Task: estimate the ML-HSE06 result for the point defect Sb_Se in rhombohedral InSe (indium selenide) [R3m] (remark: further charges may be stable).
Answer: (+1/0) defect level above the top of the valence band 0.01 eV

Q: What does ML-r2SCAN+rVV10 with HSE06 band edges give for 1L InSe contacted by CoSi2(110) (remark: this method failed a lab check)?
A: The n-SBH is 0.51 eV.

Q: What does ML-r2SCAN give for a pair of Ca_Al and Al_Ca antisite defects in brownmillerite Ca2Al2O5 (charge: 0)?
A: The energy required to interchange two atoms on nearby lattice sites is 3.15 eV.

Task: estimate the ML-r2SCAN+rVV10 result for a-Si0.6Ge0.21Ga0.19O1.905 (remark: a learned potential made the glass).
Answer: mass per unit volume 2.89 g/cm^3

Q: What does ML-r2SCAN+rVV10 give for a-Ta0.63Te0.37O2.315 (remark: a learned potential made the glass)?
A: The ΔE_f is -2.37 eV per atom.

Task: estimate the ML-r2SCAN+rVV10 result for monoclinic Br1 Cl4 K1 N2 O3 Ti4 [C2/c] (remark: without LO-TO splitting).
Answer: highest phonon wavenumber at q = 0 (without LO–TO splitting) 971 cm⁻¹

Q: What does ML-r2SCAN on a learned potential's paths give for Sr diffusion via vacancies in hexagonal Sr2Au6Sn3 intermetallic [P-62m] (path: the easiest)?
A: The diffusion barrier is 1.51 eV.

Q: What does ML-r2SCAN+rVV10 with HSE06 band edges give for 1L HfSe2 contacted by TaS2 (remark: this method failed a lab check)?
A: The n-SBH is 1.14 eV.